The following values are all machine-learning estimates of the named functional's results, rather than calculations or measurements. Some random noise has been added.

The segregation energy (dopant energy at the best interface site minus that inside the semiconductor) that surrogate r²SCAN assigns to a single phosphorus atom replacing Si at the interface between ScAg and Si(110) (remark: an idealized interface) is -1.12 eV.
The surrogate HSE06 value of the binding energy Eb (neutral defects, positive means attraction) for the (Na(i) + Mg(Hf)) complex in hafnon (HfO4Si) is 6.4 eV.
Evaluating the bulk-to-interface segregation energy for tin on a host lattice site at the Lu/Si(111) interface (remark: an idealized interface) with surrogate r²SCAN gives about -0.97 eV.
The surrogate r2SCAN+rVV10 impurity-modified work of separation for Sn(100) bonded to B-terminated ScB2(11-21) with 8.6 atoms/nm² of oxygen in between (remark: this method has passed no lab check, and failed one on pairs that react) is about 0.8 J/m2.
In the surrogate HSE06 description of a single GaV defect in α-Ge after capturing interstitial iron (remark: all defects neutral), the binding energy of the added interstitial is 3.5 eV.
For a single zinc interstitial at the interface between Au and Si(001) (remark: an idealized interface), surrogate r²SCAN gives the segregation energy (energy change on moving the dopant from inside the semiconductor to its most stable interface site) as about -2.6 eV.
The relaxed separation work obtained with surrogate r2SCAN+rVV10 for the Bi(0001)/GaN(10-10) interface with an amount of chlorine equivalent to 1.71 ML (remark: this method failed its lab check) is about 0.7 J/m2.
Estimated best-site segregation energy for an interface between Pd and Si(110) containing one zinc atom in an interstitial position (remark: an idealized interface) (surrogate r²SCAN): -1.65 eV.
